Surrogate-model predictions

At the estimated r2SCAN+rVV10 level, Pm-3m YbIn(110) on Fd-3m ZrW2(110) shows an interfacial work of separation of 3.2 J/m².